According to ML-r²SCAN+rVV10, In2GeSe [P4/mmm] has a stiffness coefficient c44 of 26.5 GPa.
According to ML-r²SCAN, Mg5Zn5Ni4 [Cmce] has a stiffness coefficient c44 of 42.2 GPa.
According to ML-r²SCAN, Tm2GeTe4 [Pnma] has a stiffness coefficient c44 of 18.0 GPa.
At the ML-r²SCAN level, Y3Mg2Pt3C [Amm2] shows a stiffness coefficient c44 of 36.0 GPa.
According to ML-r²SCAN, Sr2RhAg [P2_1/m] has a stiffness coefficient c44 of 22.0 GPa.
According to ML-r²SCAN, EuZn2As2 [P-3m1] has a stiffness coefficient c44 of 34.3 GPa.
According to ML-r²SCAN+rVV10, C18H20Cl6N2Sb2 [P-1] has a stiffness coefficient c44 of 6.4 GPa.
According to ML-r²SCAN, SeScPd2Sn2 [P3m1] has a stiffness coefficient c44 of 24.6 GPa.
According to ML-r²SCAN+rVV10, La3Ta2Cu4 [C2/m] has a stiffness coefficient c44 of 26.7 GPa.
According to ML-r²SCAN, BaMg9In3 [C2/m] has a stiffness coefficient c44 of 25.8 GPa.
According to ML-r²SCAN, ZrV2Ge [Cmcm] has a stiffness coefficient c44 of 85.9 GPa.
At the ML-r²SCAN level, Ca4CoGa3 [Pmm2] shows a stiffness coefficient c44 of 28.1 GPa.
According to ML-r²SCAN, Sc4RhRu3 [R3m] has a stiffness coefficient c44 of 51.0 GPa.
At the ML-r²SCAN level, YNi2Al3 [P6/mmm] shows a stiffness coefficient c44 of 85.2 GPa.
At the ML-r²SCAN level, Ca3Ir [Pnma] shows a stiffness coefficient c44 of 20.6 GPa.
According to ML-r²SCAN, W2MgF8 [P2_1/c] has a stiffness coefficient c44 of 29.5 GPa.